Calculated results with some random noise added

Compound & System & Theory & Result \\
\hline
alpha-GaN & In at a site normally held by Ga and Ca on the Ga sublattice side by side & approximate HSE06 & ε(0/-1) measured down from the conduction band edge 2.72 eV \\
polar orthorhombic HfO2 & Mg_Hf-Ta_Hf pair & approximate HSE06 & -1/-2 level below the conduction band minimum 1.94 eV \\